Estimates from a network trained on simulations for known or invented materials (not simulated directly):

With ML-r2SCAN, we obtain for Mn3V15Cr8CuTe28 [R3m] a degree of spin polarisation at the Fermi energy of 87 %.

Calculations on Ca3Ac6Zn15Ir18Rh4 [I-42m] with ML-r2SCAN yield a real part of the relative permittivity at 633 nm of -4.

With ML-r2SCAN, we obtain for CaRhMgP2 [I-4m2] a spectral reflectance R(λ) at 550 nm of 37 %.

Calculations on fcc Ag(111) deposited on rhombohedral RbHoSe2(0001) with ML-r2SCAN+rVV10 yield an interface dipole potential of 2.7 eV.

Calculations on Mo2WO6 [P63/mmc] with ML-r2SCAN shifted to the HSE06 gap yield an Abbe's number of 8.

With ML-r2SCAN, we obtain for Sc2Zr2Ge3Se [Immm] a total DOS at the Fermi energy of 0.26 per eV per atom.

Calculations on Pr5As2O10Cl [C2/m] (300 K) with ML-r2SCAN yield a lattice thermal conductivity κL for 100 nm grains of 1.2 W/mK.

Calculations on Y3Cu2Ge3 [Cmcm] with ML-r2SCAN yield a spectral reflectance R(λ) at 633 nm of 47 %.

With ML-r2SCAN, we obtain for Zn10Pt7 [P-31m] a Fermi-level density of states g(EF) in the presence of SOC of 0.28 per eV per atom.

Calculations on Cs2MnF6 [Fm-3m] with ML-r2SCAN+U yield an elastic modulus c44 of 7 GPa.

Calculations on FeAuPdGa [F-43m] with ML-r2SCAN yield an abs. cross section per particle volume (small sphere in water, 700–1350 nm) of 5.5 μm²/μm³.

Calculations on HgBi2FeO6 [R3] with ML-r2SCAN+U shifted to the HSE06 gap yield an E_onset (direct absorption, α = 10/μm) of 1.3 eV.